Machine-learning estimates for known or invented materials (not first-principles results)

With ML-HSE06 with spin-orbit coupling where it matters, over all directions, we obtain for CaMgOS in Pbcm a CBM effective mass of 0.4 m0.